Estimates for ideal, clean interfaces

| Crystal | Method | Remark | Work of separation [J/m2] |
|---|---|---|---|
| MnPd(001) (P4/mmm)/ThRh₃(100) (Pm3̄m) junction | ML-estimated r2SCAN+rVV10 | - | 5.55 |
| P63/mmc V2AlC(0001) on Im-3m Mo(111) | ML-estimated r2SCAN+rVV10 | - | 4.6 |
| HfSi(001) (Pnma)/AlTi₄N₃(0001) (P6₃/mmc) junction | ML-estimated r2SCAN+rVV10 | - | 3.95 |
| LiC(101) (Immm)/AlP(100) (F4̄3m) junction | ML-estimated r2SCAN+rVV10 | - | 1.1 |
| BP(110) (F4̄3m)/AlPO₄(101̄0) (P3₁21) junction | ML-estimated r2SCAN+rVV10 | - | 0.84 |
| Pt(111) (Fm3̄m)/Sb₂Te(0001) (P3̄m1) junction | ML-estimated r2SCAN+rVV10 | - | 2.15 |
| Cu₃TaS₄(100) (P4̄3m)/SrWO₄(001) (I4₁/a) junction | ML-estimated r2SCAN+rVV10 | - | 0.81 |
| Pt₃Si(110) (C2/m)/TiH₂(101) (I4/mmm) junction | ML-estimated r2SCAN+rVV10 | - | 3.07 |
| F-43m AlAs(111)B on F-43m AlP(111)A | ML-estimated r2SCAN+rVV10 | - | 2.86 |
| FePt(001) (P4/mmm)/ZrS(001) (P4/nmm) junction | ML-estimated r2SCAN+rVV10 | - | 2.27 |
| Pt(111)/SnO(001) (litharge type) | ML-estimated r2SCAN+rVV10 | this method failed a lab check: a work of adhesion's change between two substrates | 2.3 |
| Pm-3m ThTe(110) on Fd-3m Ti2C(110) | ML-estimated r2SCAN+rVV10 | - | 2.52 |
| ThGe(100) (Fm3̄m)/TaN(112̄0) (P6̄2m) junction | ML-estimated r2SCAN+rVV10 | - | 2.03 |
| LaVO₄(001) (P2₁/c)/Ba₂ZrS₄(001) (I4/mmm) junction | ML-estimated r2SCAN+rVV10 | - | 0.8 |
| Fm-3m Rh(111) on P42/mnm MgSb2O6(100) | ML-estimated r2SCAN+rVV10 | this method failed a lab check: work of separation | 1.82 |
| MoSi₂(001) (I4/mmm)/Cu₃Sn(100) (Pmmn) junction | ML-estimated r2SCAN+rVV10 | - | 2.32 |
| Al₂O₃(100) (C2/m)/BeAl₂O₄(100) (Pnma) junction | ML-estimated r2SCAN+rVV10 | - | 1.64 |
| HfS₃(001) (P2₁/m)/SiO₂(100) (I4̄2d) junction | ML-estimated r2SCAN+rVV10 | - | 0.69 |
| F-43m GaAs(110) on I41/a SrAu2O4(110) | ML-estimated r2SCAN+rVV10 | - | 1.84 |
| NbN(101̄0) (P6̄m2)/RbTbS₂(101̄4) (R3̄m) junction | ML-estimated r2SCAN+rVV10 | this method failed a lab check: work of separation | 0.69 |
| TiSi₂(010) (Cmcm)/TlF₃(010) (Pnma) junction | ML-estimated r2SCAN+rVV10 | this method failed a lab check: work of separation | 4.89 |
| CoAl(110)/Ta₂Si(112) (CuAl2 type) | ML-estimated r2SCAN+rVV10 | this method has passed no lab check, and failed one on pairs that react | 3.78 |
| PdCoO₂(0001) (R3̄m)/HfSi(001) (Pnma) junction | ML-estimated r2SCAN+rVV10 | - | 4.85 |
| Ni(111) (Fm3̄m)/Mo₅Ge₃(110) (I4/mcm) junction | ML-estimated r2SCAN+rVV10 | - | 3.91 |